Bi1 Cl6 K1 Li2 in R-3, #148 was studied in ML-r2SCAN shifted to the HSE06 gap + SOC, where its maximum theoretical PV efficiency for a 0.5-micrometer-thick absorber (direct absorption only) equals 0.3 %.
FeP2HfO8 in P-1 was studied in ML-r2SCAN+U shifted to the HSE06 gap, where its maximum theoretical PV efficiency for a 0.5-micrometer-thick absorber (direct absorption only) equals 0.1 %.
S4H7ON in P-1 was studied in ML-r2SCAN+rVV10 shifted to the HSE06 gap, where its maximum theoretical PV efficiency for a 0.5-micrometer-thick absorber (direct absorption only) equals 0.5 %.
Within ML-r2SCAN shifted to the HSE06 gap + SOC, Ag1 Bi1 Cl6 Li2 in C2, #5 is found to have a maximum theoretical PV efficiency for a 0.5-micrometer-thick absorber (direct absorption only) of 1.2 %.
F8 K1 Li2 Nb1 in I-4m2, #119 was studied in ML-r2SCAN shifted to the HSE06 gap, where its maximum theoretical PV efficiency for a 0.5-micrometer-thick absorber (direct absorption only) equals 0.0 %.
Within ML-r2SCAN shifted to the HSE06 gap + SOC, Ba1 I8 Nb2 S2 Sr1 in R3, #146 is found to have a maximum theoretical PV efficiency for a 0.5-micrometer-thick absorber (direct absorption only) of 25.5 %.
Within ML-r2SCAN+U shifted to the HSE06 gap, Mn2ScTaO6 in P1 is found to have a maximum theoretical PV efficiency for a 0.5-micrometer-thick absorber (direct absorption only) of 0.2 %.
Cl6 Np1 Sb1 in C2, #5 was studied in ML-r2SCAN+rVV10 shifted to the HSE06 gap, where its maximum theoretical PV efficiency for a 0.5-micrometer-thick absorber (direct absorption only) equals 0.6 %.
Ca1 O6 Si1 Sr1 Zr1 in F-43m, #216 was studied in ML-r2SCAN shifted to the HSE06 gap, where its maximum theoretical PV efficiency for a 0.5-micrometer-thick absorber (direct absorption only) equals 0.0 %.
C12 F20 O2 Ta2 in C2/c, #15 was studied in ML-r2SCAN+rVV10 shifted to the HSE06 gap, where its maximum theoretical PV efficiency for a 0.5-micrometer-thick absorber (direct absorption only) equals 1.2 %.
Within ML-r2SCAN+rVV10 shifted to the HSE06 gap, Cd1 I4 Li2 in I-42m, #121 is found to have a maximum theoretical PV efficiency for a 0.5-micrometer-thick absorber (direct absorption only) of 0.2 %.
selenium trioxide (SeO3) in Pbcm, #57 was studied in ML-r2SCAN shifted to the HSE06 gap, where its maximum theoretical PV efficiency for a 0.5-micrometer-thick absorber (direct absorption only) equals 0.1 %.